Machine-learning estimates, not calculations

| formula | method | remark | work per unit area to separate the interface into two free surfaces [J/m2] |
|---|---|---|---|
| α-W(110) with a tetragonal YSi2(001) overlayer | ML-estimated r2SCAN+rVV10 | - | 4.01 |
| Im-3m Mo(100) on I-42d AgGaS2(110) | ML-estimated r2SCAN+rVV10 | this method failed a lab check: work of separation | 2.89 |
| P-3m1 AgScSe2(10-12) on Pnma BaCl2(001) | ML-estimated r2SCAN+rVV10 | - | 0.52 |
| YB6(110) with a Cu6Sn5(100) overlayer | ML-estimated r2SCAN+rVV10 | - | 1.8 |
| MgPdF6(01-12) with a Pt3Te4(0001) overlayer | ML-estimated r2SCAN+rVV10 | this method failed a lab check: work of separation | 0.6 |
| GaP(100) with a NbAs(001) overlayer | ML-estimated r2SCAN+rVV10 | this method failed a lab check: work of separation | 3.25 |
| SrY2O4(001) with a Ba3P14(010) overlayer | ML-estimated r2SCAN+rVV10 | - | 0.93 |
| MgSiN2(100) with a Nb2O5(001) overlayer | ML-estimated r2SCAN+rVV10 | - | 1.74 |